Machine-learning estimates, not calculations

Within ML-HSE06, a complex of a single Sn atom replacing Ge and the Ru_Si substitutional defect at nearest-neighbour separation in zinc-blende SiGe (an ordered alloy) (remark: shallow levels aren't counted) is found to have a thermodynamic charge transition level (+2/+1) from the valence band of 0.17 eV.
Within estimated HSE06, a complex of a zinc atom occupying an yttrium site and a H_i interstitial in cubic Y2O3 [Ia-3] is found to have a binding energy in the neutral charge state of 5.02 eV.